Estimates for ideal, clean interfaces

1. bct In(101) grown on cubic LaPd3(110): ML-r2SCAN+rVV10 work per unit area to separate the interface into two free surfaces 2.77 J/m²
2. bcc Cs(100) grown on B1 NdSb(100): ML-r2SCAN+rVV10 work per unit area to separate the interface into two free surfaces 0.4 J/m²
3. bct In(101) grown on GdFeO3-type SrRuO3(010): ML-r2SCAN+rVV10 work per unit area to separate the interface into two free surfaces 1.66 J/m²
4. simple cubic Po(100) grown on hexagonal NbAu2(10-11): ML-r2SCAN+rVV10 work per unit area to separate the interface into two free surfaces 1.51 J/m²
5. A15 Nb3Au(111) grown on cubic CeO2(111): ML-r2SCAN+rVV10 (remark: this method failed a lab check: work of separation) work per unit area to separate the interface into two free surfaces 2.53 J/m²
6. tetragonal Ta2Ni(110) grown on hexagonal CaAgAs(10-10): ML-r2SCAN+rVV10 (remark: this method failed a lab check: work of separation) work per unit area to separate the interface into two free surfaces 3.09 J/m²
7. cubic SnTe(110) grown on orthorhombic GdScO3(100): ML-r2SCAN+rVV10 work per unit area to separate the interface into two free surfaces 0.57 J/m²
8. Cu3Au-type NbIr3(110) grown on orthorhombic PtGe(001): ML-r2SCAN+rVV10 work per unit area to separate the interface into two free surfaces 4.02 J/m²
9. tetragonal BiOCl(001) grown on B3 BeTe(110): ML-r2SCAN+rVV10 work per unit area to separate the interface into two free surfaces 0.22 J/m²
10. orthorhombic CoGe2(110) grown on half-Heusler NbFeSb(110): ML-r2SCAN+rVV10 (remark: this method failed a lab check: work of separation) work per unit area to separate the interface into two free surfaces 2.99 J/m²
11. hexagonal AuSn(10-10) grown on hexagonal Zr5Al3C(10-10): ML-r2SCAN+rVV10 work per unit area to separate the interface into two free surfaces 2.86 J/m²
12. hexagonal Pt2Ge(11-21) grown on delafossite PtCoO2(0001): ML-r2SCAN+rVV10 work per unit area to separate the interface into two free surfaces 4.42 J/m²
13. P63/mmc Nb2AlC(0001) on P63/mmc Ti(10-11): ML-r2SCAN+rVV10 work per unit area to separate the interface into two free surfaces 4.59 J/m²
14. monoclinic TiS3(10-1) grown on rhombohedral Ga2O3(01-12): ML-r2SCAN+rVV10 work per unit area to separate the interface into two free surfaces 0.55 J/m²
15. cubic YZn(100) grown on cubic ScPt3(100): ML-r2SCAN+rVV10 work per unit area to separate the interface into two free surfaces 4.44 J/m²
16. La(111) deposited on β-gallia-structured Al2O3(100): ML-r2SCAN+rVV10 (remark: this method failed a lab check: a work of adhesion's change between two substrates) reversible work per unit area to separate the interface into two free surfaces 0.66 J/m²